Machine-learning estimates for real and hypothetical materials (not first-principles results).

When ZrCuRhPt [Fmmm] is calculated with ML-DFT-r2SCAN, the total DOS at the Fermi energy is 0.209 per eV per atom.
We ran ML-DFT-r2SCAN on Ti8VAs2 [Pmn21] and found that its ΔEf with SOC is -0.43 eV per atom.
When S3Al [P4/mmm] is calculated with ML-DFT-r2SCAN, the bulk modulus is 48 GPa.
We ran ML-r2SCAN+rVV10 shifted to the HSE06 gap on K2Sc2HfTe6 [C2/m] and found that its ideal solar cell efficiency for a 0.5 μm thick absorber with direct absorption only is 15.3 %.
We ran ML-DFT-r2SCAN on MgSnF6 [R-3] (at 300 K) and found that its phonon thermal conductivity for a grain size of 100 nm is 4.6 W/(m K).
We ran ML-r2SCAN with HSE06 band edges on the ScAg–β-Ga2O3 (100) interface (remark: this method failed a lab check) and found that its hole barrier height is 4.12 eV.
When KAsF6 [R-3] is calculated with ML-DD-r2SCANH, the excess of the smallest direct bandgap over the fundamental bandgap at the DD-r2SCANH level is 0.022 eV.
We ran ML-r2SCAN+U on CoAl3Sb2(PO4)6 [R3] and found that its bulk modulus is 61 GPa.